Machine-learning estimates for possibly hypothetical materials (not first-principles results):

BaGe4O9 in P4332, at 300 K by ML-DFT-r2SCAN → isotopically pure lattice thermal conductivity 4.0 W m-1 K-1
lanthanum copper zinc phosphide LaCuZnP<sub>2</sub> in No. 5 by ML-r2SCAN+rVV10 → isotropic average of the lattice thermal conductivity tensor at 300 K without isotopic disorder (phonon Boltzmann equation, r2SCAN meta-GGA) 3.6 W m-1 K-1
CdAl<sub>4</sub>P<sub>4</sub>Se in No. 160, T/K = 300 by ML-r2SCAN+rVV10 → isotopically pure lattice thermal conductivity 16.1 W m-1 K-1
AgGaSiTe4 in I-4, temperature: 300 by ML-r2SCAN+rVV10 → isotropic average of the lattice thermal conductivity tensor at 300 K without isotopic disorder (phonon Boltzmann equation, r2SCAN meta-GGA) 2.57 W m-1 K-1
InAlOS<sub>2</sub> in No. 36, T/K = 300 by ML-r2SCAN+rVV10 → isotopically pure lattice thermal conductivity 7.5 W m-1 K-1
Li-Ti-Bi compound Li<sub>11</sub>TiBi<sub>5</sub> in No. 8, T/K = 300 by ML-r2SCAN+rVV10 → isotopically pure lattice thermal conductivity 1.68 W m-1 K-1
SrAl<sub>2</sub>Ga<sub>4</sub>Te<sub>4</sub>S<sub>6</sub> in No. 28, T/K = 300 by ML-r2SCAN+rVV10 → isotopically pure lattice thermal conductivity 1.20 W m-1 K-1
scandium gallium nitride ScGa<sub>35</sub>N<sub>36</sub> in No. 156, T/K = 300 by ML-DFT-r2SCAN → isotopically pure lattice thermal conductivity 128 W m-1 K-1